# Properties predicted by machine learning for possibly hypothetical materials (not calculations)

We ran ML-r2SCAN meta-GGA on the (21-32) surface of Sm3Mg2Zn (space group P-3m1) and found that its surface energy is 1.1 J/m2. When amorphous Si79Al21 oxynitride with 5% N is calculated with ML-HSE06 hybrid DFT (remark: a learned potential made the glass), the estimated gap with tail states is 5.5 eV. We ran ML-r²SCAN+rVV10 on Ca₂CuBa₂S₃ (space group P6₃/mmc, No. 194) and found that its estimated band gap is 0.0 eV. We ran ML-r2SCAN meta-GGA on Ni with Nb in solid solution (800 K) and found that its free energy of segregation to grain boundaries is -0.6 eV. We ran ML-r2SCAN meta-GGA on MgPd5S (space group P4/mmm) and found that its bulk modulus is 150 GPa. When Zr₄Sc₂Ta₂Ni₉Sn₃(101) surface (space group Ima2, No. 46) is calculated with ML-r2SCAN meta-GGA, the work function is 3.9 eV. When Ba₃CoO₄(101) surface (space group P2₁/c, No. 14) is calculated with ML-r2SCAN meta-GGA, the surface energy is 0.6 J/m2. We ran ML-r²SCAN+U+rVV10 on Ca₅Sr₄V₆O₂₄ (space group I4₁22, No. 98) and found that its shear modulus is 44 GPa. When a substitutional Se impurity at the O site in La₃Ga₅O₁₂ (lanthanum gallium garnet) (space group Ia-3d, No. 230) is calculated with an ML model of the study of a defect (r²SCAN, against HSE06's band edges) (remark: further charges may be stable), the defect's formation energy in mid-gap, under the growth that favours it is 2.5 eV. We ran ML-r2SCAN meta-GGA on crystalline Ir3Ca on amorphous ZrO2 (remark: a learned potential made the glass) and found that its unrelaxed work of separation is 3.2 J/m². When La₃InTe₆ (space group Cmc2₁, No. 36) is calculated with ML-r²SCAN+rVV10, the mean lattice thermal conductivity with one isotope of each element at 300 K by the Boltzmann equation in r2SCAN is 1.5 W/(m K). We ran ML-r²SCAN+U on CaMg14NiO16 (space group Pmmm) (remark: without LO-TO splitting) and found that its top optical phonon is 644 cm-1.